These calculated values have been blurred a little, so none is exact

According to approximate r2SCAN, N migration by the vacancy mechanism in SiO2 (P3221) (α-quartz, on O's site, paired with a vacancy of O, charge -1) (remark: At the highest saddle the closed shell isn't the lowest electronic state) has a diffusion barrier (along [0 0 1]) of 5.37 eV.
At the approximate HSE06 level, S_N + V_N complex carrying total charge +2 in BN (zinc-blende) shows a migration energy (in all three dimensions) of 7.38 eV.
According to approximate r2SCAN, Ca_Al with a neighbouring V_Al [-4] in α-Al2O3 (remark: 2 of the search's elastic bands or relaxations gave no result, which could hide a lower path; The guest and the vacancy have formal charges of one sign, so they may repel, and be kept together only by the definition) has a hopping barrier for long-range diffusion (within the (0 0 1) plane) of 2.4 eV.
At the approximate r2SCAN level, vanadium hopping between interstitial positions in germanium (q = +2, unpaired electrons: 3) shows a three-dimensional migration energy of 1.27 eV.
At the approximate r2SCAN level, Pt migration by the vacancy mechanism in Ag (Fm-3m) (fcc, on Ag's site, paired with a vacancy of Ag) shows an activation energy for migration (in all three dimensions) of 1.78 eV.
According to approximate HSE06, the interstitial F atom, q = -1 in LaAlO3 (rhombohedral) has a migration barrier (in all three dimensions) of 0.5 eV.
According to approximate r2SCAN, Al migration by the vacancy mechanism in Ir (Fm-3m) (fcc, on Ir's site, paired with a vacancy of Ir) has an energy barrier for diffusion (excluding formation) (in all three dimensions) of 2.68 eV.
At the approximate r2SCAN level, Ga on Ti moving with a neighbouring V_Ti in Ti (hcp) shows a rate-limiting migration barrier (within the (0 0 1) plane) of 0.94 eV.
At the approximate r2SCAN level, interstitial F in TiC (Fm-3m) (rock-salt) shows a rate-limiting migration barrier (in all three dimensions) of 4.42 eV.
At the approximate r2SCAN level, the +1 state of the Co interstitial in zinc-blende BAs (unpaired electrons: 2) shows an activation energy for migration (in all three dimensions) of 1.71 eV.
At the approximate HSE06 level, the S_O–V_O complex with charge +2 in Ga2O3 (C2/m) (β-phase) shows a diffusion barrier (along [0 1 0]) of 2.1 eV.
At the approximate r2SCAN level, the 0 state of interstitially diffusing Cr in C (Fd-3m) (diamond-cubic) (remark: At the highest saddle the closed shell isn't the lowest electronic state) shows a rate-limiting migration barrier (in all three dimensions) of 3.6 eV.